All values below are estimates from a machine-learned model of what the named method would give, not calculations or measurements. Some random noise has been added.

At the ML-predicted r2SCAN level, the relaxed work of separation for the Fe(110)/BaO-ended cubic perovskite-type BaTiO3(001) stack with an amount of O equivalent to 0.20 ML between the layers (remark: not checked against measurements) is 0.1 J/m2.
For a system consisting of the Ce(001)/Zr-ended aluminium diboride-type ZrB2(0001) boundary decorated with 12.5 Al atoms per square nanometre (remark: this method has passed no lab check, and failed one on pairs that react), the ML-predicted r2SCAN+rVV10 impurity-modified work of separation is 3.0 J/m2.
With exchange and correlation described by ML-predicted r2SCAN+rVV10, the work of adhesion (energy per area to part the interface into relaxed surfaces, leaving the impurity where the energy is lower) for the Pb(001)/RuSi(110) (caesium chloride structure) interface after the addition of 4.2 atoms of S per square nanometre (remark: this method has passed no lab check, and failed one on pairs that react) is 0.69 J/m2.
Q: What is the ML-predicted r2SCAN+rVV10 work of separation after relaxation for an overlayer of Pd(111) on α-cristobalite-type SiO2(101) with F at a coverage of 0.83 ML at the buried interface (remark: this method failed a lab check: a work of adhesion's change between two substrates)? A: 0.9 J/m2.
With exchange and correlation described by ML-predicted r2SCAN, the impurity-modified work of separation for TaN-ended ε-TaN-type TaN(11-21) covered first with F at 2.9 atoms per nm² and then with Cr(110) (remark: not checked against measurements) is about 2.72 J/m2.
The interfacial work of separation that ML-predicted r2SCAN+rVV10 assigns to the interface between Ag(111) and orthorhombic perovskite-type LaInO3(010) containing 8.4e14 O atoms per square centimetre (remark: this method failed a lab check: a work of adhesion's change between two substrates) is 1.8 J/m2.
The entry for Cd(0001) bonded to LiTaO3(11-20) (lithium niobate structure) with 6.2 N atoms per square nanometre in between (remark: this method failed a lab check: a work of adhesion's change between two substrates) records the ML-predicted r2SCAN+rVV10 relaxed separation energy per unit area as 1.0 J/m².
The ML-predicted r2SCAN+rVV10 value of the relaxed work of adhesion for TiN(001) on Ti-ended aluminium diboride-type TiB2(0001) with O at 4.2 atoms per nm² where the two meet (remark: this method has passed no lab check, and failed one on pairs that react) is 1.76 J/m².
The ML-predicted r2SCAN+rVV10 functional places the relaxed separation work (lower of the values for leaving the impurity on the film or on the substrate) for NiAl(110) deposited over a sheet density of 4.4e14 O atoms per cm² on MnP-type NiSi(111) (remark: this method has passed no lab check, and failed one on pairs that react) at 2.34 J/m².
System: the Mo(110)/berlinite-type AlPO4(10-12) interface after the addition of 12.6 atoms of N per square nanometre (remark: not checked against measurements); functional: ML-predicted r2SCAN; relaxed work of separation: 0.0 J/m2.
Method: ML-predicted r2SCAN+rVV10; property: work of adhesion (energy per area to part the interface into relaxed surfaces, leaving the impurity where the energy is lower); structure: the La(111)/fluorite-type CaF2(110) stack with 1.3e15 S atoms per square centimetre between the layers (remark: this method failed a lab check: a work of adhesion's change between two substrates); value: 0.5 J/m2.
We report the ML-predicted r2SCAN+rVV10 work of adhesion (energy per area to part the interface into relaxed surfaces, leaving the impurity where the energy is lower) for a film of K(110) on Ta-ended tungsten carbide-type TaN(0001) with an amount of H equivalent to 2/3 ML at the interface (remark: this method has passed no lab check, and failed one on pairs that react) as 1.11 J/m2.
In ML-predicted r2SCAN, the relaxed separation energy per unit area associated with Ir(111) on In2O3(0001) (corundum structure) with 5.1e14 atoms/cm² of O between them (remark: not checked against measurements) is about 0.2 J/m².
This section concerns a film of Ni(001) on TiO2-ended cubic perovskite-type SrTiO3(001) with C at 13.2 atoms per nm² at the interface (remark: not checked against measurements), whose relaxed separation work in ML-predicted r2SCAN is 0.19 J/m².
Based on ML-predicted r2SCAN+rVV10, the work of separation after relaxation for the Al(111)/SrF2(110) (fluorite structure) stack with a sheet density of 5.7e14 O atoms per cm² between the layers (remark: this method failed a lab check: a work of adhesion's change between two substrates) is estimated at 0.89 J/m2.
Applied to Pt(001) on Si2N2O(110) (sinoite structure) with 1.2e15 S atoms per square centimetre where the two meet (remark: not checked against measurements), ML-predicted r2SCAN gives the work of separation (relaxed, with the impurity staying on whichever surface gives the lower energy) as 0.64 J/m².
In this work, the relaxed interfacial work of separation for Ag(001) on rock salt-type TiN(001) with Al at 13.7 atoms per nm² trapped beneath the film (remark: this method has passed no lab check, and failed one on pairs that react) at the ML-predicted r2SCAN+rVV10 level is 1.9 J/m².
The ML-predicted r2SCAN relaxed work of separation for the Sn(100)/Li3PO4(110) (lithiophosphate structure) stack with 6.9e14 atoms/cm² of Ti between the layers (remark: not checked against measurements) is 0.01 J/m2.
